Rough figures, taken from calculations and perturbed at random

compound, symmetry, case, functional, remark, result
4H-SiC, -, P–vacancy complex (PSi–VSi), approximate HSE, P_Si–v_Si can rearrange into a lower defect; v_Si can rearrange into a lower defect, Eb (positive if bound) for (P_Si–Vac_Si)⁻¹ formed from P_Si⁺¹ + Vac_Si⁻² 1.25 eV
BN, F-43m, S–vacancy complex (SN–VN), approximate HSE, S_N–v_N(0) can rearrange into a lower defect; S_N–v_N can rearrange into a lower defect; v_N can rearrange into a lower defect, Eb (positive if bound) for neutral pair from neutral constituents 3.33 eV
θ-Al2O3, C2/m, F on O's site next to a vacancy of Al, approximate HSE, v_Al(+2) can rearrange into a lower defect; the host may rearrange around v_Al(+2), Eb (positive if bound) for EF at the VBM -0.36 eV
m-HfO2, -, W–Zr complex (WHf–ZrHf), approximate HSE, -, charge-state transition level (+1/0) referenced to the VBM 3.28 eV
2H-MoS2, P63/mmc, N–vacancy complex (NS–VMo), approximate HSE, N_S–v_Mo can rearrange into a lower defect, Eb (positive if bound) for neutral pair from neutral constituents 0.52 eV
zinc-blende InP, -, P vacancy defect (VP), approximate HSE, -, charge-state transition level (+3/+1) referenced to the VBM 0.93 eV
diamond cubic Si, Fd-3m, Au on Si's site next to Bi on Si's site, approximate HSE, -, charge-state transition level (+1/0) referenced to the VBM -0.65 eV
wurtzite GaN, P63mc, Mg on Ga's site next to P on N's site, approximate HSE, Mg_Ga–P_N can rearrange into a lower defect, Eb (positive if bound) for (Mg_Ga–P_N)⁻¹ formed from Mg_Ga⁻¹ + P_N⁰ -0.42 eV
ZnO, P63mc, "Ar migration by the interstitial mechanism, wurtzite, charge 0", approximate r²SCAN, -, migration barrier within the (0 0 1) plane 0.7 eV
fluorite CaF2, -, Na–O complex (NaCa–OF), approximate HSE, the host may rearrange around Na_Ca–O_F(+1); the host may rearrange around O_F(+1), Eb (positive if bound) for (Na_Ca–O_F)⁺¹ formed from Na_Ca⁰ + O_F⁺¹ 1.85 eV
cubic Y2O3, Ia-3, Zr on Y's site next to interstitial H, approximate HSE, -, charge-state transition level (+2/0) referenced to the VBM 3.42 eV
monoclinic ZrO2, -, Si–Ti complex (SiZr–TiZr), approximate HSE, -, Eb (positive if bound) for (Si_Zr–Ti_Zr)⁰ formed from Si_Zr⁰ + Ti_Zr⁰ 0.27 eV
hexagonal La2O3, P-3m1, "K_i migration, q = +1", approximate r²SCAN, -, migration barrier within the (0 0 1) plane 1.71 eV
MgO, Fm-3m, "Cd migration by the vacancy mechanism, rock-salt, on Mg's site, paired with a vacancy of Mg, charge -2", approximate r²SCAN, -, migration barrier for 3D percolation 2.46 eV
wurtzite AlN, P63mc, O on N's site next to Si on Al's site, approximate HSE, -, Eb (positive if bound) for EF at midgap -1.26 eV
HfZrO4, Pc, "N on O's site next to Ti on Hf's site, an ordered alloy", approximate HSE, -, Eb (positive if bound) for (N_O–Ti_Hf)⁺¹ formed from N_O⁺¹ + Ti_Hf⁰ 0.8 eV
quartz-type GeO2, -, O vacancy defect (VO), approximate HSE, at or just beyond a band edge in HSE06, charge-state transition level (0/-1) under the CBM -0.8 eV
zinc-blende GaSb, F-43m, "Ni_i migration, q = 0", approximate r²SCAN, -, migration barrier for 3D percolation 0.49 eV
rhombohedral LaAlO3, R-3c, Mg–H complex (Mg_Al–H_i), approximate HSE, -, Eb (positive if bound) for (Mg_Al–H_i)⁺¹ formed from Mg_Al⁰ + H_i⁺¹ 0 eV
cubic Sc2O3, -, Zr–vacancy complex (ZrSc–VO), approximate HSE, -, Eb (positive if bound) for EF at midgap -0.8 eV
Si2N2O, Cmc21, "Au migration by the interstitial mechanism, orthorhombic, charge +1", approximate HSE, -, barrier to migration in the [0 0 1] direction 0.36 eV
InGaZnO4, P2/m, "W–vacancy complex (WIn–VGa), alloy in an ordered configuration", approximate HSE, W_In–v_Ga can rearrange into a lower defect; W_In(+3) may not be converged; v_Ga(-1) can rearrange into a lower defect; v_Ga can rearrange into a lower defect, Eb (positive if bound) for (W_In–Vac_Ga)⁺² formed from W_In⁺³ + Vac_Ga⁻¹ 1.8 eV
zinc-blende SiGe, -, "H–O complex (H_i–O_i), alloy in an ordered configuration", approximate HSE, -, Eb (positive if bound) for (H_i–O_i)⁺¹ formed from H_i⁺¹ + O_i⁰ 0.52 eV
WSe2, P63/mmc, "Ti migration by the interstitial mechanism, bulk 2H, charge +1, unpaired electrons: 3", approximate r²SCAN, -, migration barrier within the (0 0 1) plane 1.1 eV